The numbers that follow are not calculations or measurements: all are machine-learned estimates of what the specified method would give. Some random noise has been added.

Estimated HSE06 binding energy (positive if they attract) (between neutral defects) for a defect pair of niobium replacing lanthanum and phosphorus replacing oxygen in A-La₂O₃: about 3.9 eV.
For the pairing energy (energy released on pairing) for neutral pair from neutral constituents for the ruthenium–sodium complex (Ru(i)–Na(i)) in c-boron nitride, the estimated HSE06 value is 3.7 eV.
For the E_bind for neutral pair from neutral constituents (energy cost of separating the pair) for Be on Ga's site next to interstitial Pd in zinc-blende GaSb (F-43m), the estimated HSE06 value is 0.76 eV.
According to estimated HSE06, the binding energy (positive if they attract) (between neutral defects) for the platinum-silver pair (PtTi–AgTi) in rutile (TiO2) equals about 0.5 eV.
Method: estimated HSE06; property: binding energy (positive if they attract) (between neutral defects); structure: a Si dopant on an Y site next to a missing O atom in cubic yttrium oxide (Ia-3); value: 0.2 eV.
In estimated HSE06, the binding energy (positive if they attract) (between neutral defects) associated with the O–Cu complex (O_i–Cu_Ti) in rutile (titanium dioxide) is about 0.55 eV.
For a system consisting of Bi on O's site next to Ru on Si's site in ZrSiO4 (I41/amd), the estimated HSE06 E_bind (energy cost of separating the pair) for neutral pair from neutral constituents is 3.8 eV.
Here the association energy (isolated defects minus complex) for neutral pair from neutral constituents for the hydrogen–scandium complex (H_O–Scᵢ) in wurtzite BeO (P6₃mc, #186) is given by estimated HSE06 as 2.36 eV.
The estimated HSE06 data give the pair binding energy for neutral pair from neutral constituents (positive means attraction) for interstitial C next to interstitial Mo in HfSiO4 (I41/amd) as about 5.91 eV.
Estimated HSE06 | the vacancy–Sr complex (VO–SrBe) in wurtzite beryllium oxide (No. 186) | binding energy E_b (isolated defects minus complex) for neutral pair from neutral constituents | 3.2 eV
Turning to a N-for-O substitution next to Mo at an interstitial site in C-type scandium oxide, the estimated HSE06 binding energy Eb (neutral defects, isolated defects minus complex) amounts to about 4.1 eV.
In the case of one Au atom adsorbed on the sheet and Ca occupying one Te site on neighbouring sites in 1L-MoTe2, the neutral complex binding energy from estimated HSE06 is 1.6 eV.
Entry for a complex of Nb substituting for Zn and the Ti interstitial in zinc telluride (ZnTe) (F-43m, #216): estimated HSE06 binding energy of the complex for neutral defects (> 0 is attractive) = 2.2 eV.
The value we adopt for the estimated HSE06 binding energy (positive if they attract) (between neutral defects) of interstitial Al next to interstitial Hf in zinc-blende InP (F-43m) is 0.4 eV.
